Estimated by a model fitted to DFT

Compound; Method; Remark; Work of interfacial separation [J m⁻²]
PtSn2 (110) [Fm-3m]/CaCl2 (110) [Pnnm]; estimated r2SCAN+rVV10; this method failed a lab check: work of separation; 0.27
Ni3P (110) [I-4]/TaN (11-20) [P-62m]; estimated r2SCAN+rVV10; -; 2.24
Bi2Te2Se (0001) [R-3m]/Tm2O2S (01-11) [P-3m1]; estimated r2SCAN+rVV10; -; 0.31
Pnma YF3(101) on I41/a SrWO4(112); estimated r2SCAN+rVV10; -; 1.1